Estimated by a model fitted to DFT

compound; space group; case; theory; result
CdTe; F-43m; Sn_i [+2], zinc-blende; ML-predicted HSE06; migration enthalpy 0.93 eV
MgO; Fm-3m; Fe(Mg) diffusing via V(Mg) in charge state -1, rock-salt; ML-predicted r2SCAN; kinetic barrier to long-range diffusion 2.15 eV
wurtzite ZnO; -; interstitial Ni atoms with charge +1; ML-predicted r2SCAN; rate-limiting migration barrier 0.43 eV
Ga2O3; -; W_int^+4, β-phase; ML-predicted r2SCAN; diffusion barrier 1.5 eV
Y3Al5O12; -; Co_int in charge state +2, garnet; ML-predicted r2SCAN; kinetic barrier to long-range diffusion 0.71 eV
SrTiO3; -; W on interstitial sites in the +4 charge state, tetragonal; ML-predicted r2SCAN; kinetic barrier to long-range diffusion 2.67 eV
YOF; R-3m; mobile interstitial Sn, q = 0, rhombohedral; ML-r2SCAN; hopping barrier for long-range diffusion 1.58 eV
HfSiO4; -; mobile interstitial Au with charge +3, zircon-type; ML-HSE06; migration barrier 0.99 eV
cuprite Cu2O; -; Re atom at an interstitial site carrying total charge +2; estimated HSE06; migration barrier 1.14 eV
CaF2; Fm-3m; diffusing Si interstitials in charge state -2, fluorite-type; estimated HSE06; hopping barrier for long-range diffusion 1.03 eV
In2O3; -; O-site Se with an adjacent O vacancy with charge +2, bixbyite; ML-estimated r2SCAN; energy barrier for diffusion (excluding formation) 2.27 eV
polar orthorhombic HfO2; -; Lu atom at an interstitial site with charge +1; ML-predicted HSE06; migration barrier 2.32 eV
TiO2; -; diffusing Co interstitials [+2], anatase; ML-estimated r2SCAN; migration barrier 0.8 eV
ZrO2; P42/nmc; Ga_Zr-V_Zr pair [-5], tetragonal; estimated HSE06; kinetic barrier to long-range diffusion 2.54 eV
Si3N4; P63/m; Ti migration by the interstitial mechanism, β-phase, charge +3; ML-predicted HSE06; migration energy 0.62 eV
YF3; -; Ge in interstitial configuration, q = +2, orthorhombic; ML-r2SCAN; hopping barrier for long-range diffusion 1.35 eV